Predictions of a model fitted to DFT (not first-principles results).

| Compound | Symmetry | Case | Theory | Result |
|---|---|---|---|---|
| Mg4Sc5Zn2Cu4Rh4 | Cm | - | ML-r2SCAN meta-GGA | interband ε2 (1.5 eV) 19 |
| cryolite (Na3AlF6) | - | (111) surface, from the bulk band edges | ML-r2SCAN meta-GGA | electron affinity 0.7 eV |